ML estimates for materials that may not exist (not calculations)

[ML-r2SCAN+rVV10] amorphous Sc75Cu25 oxide (remark: a learned potential made the glass): formation energy = -3.27 eV/atom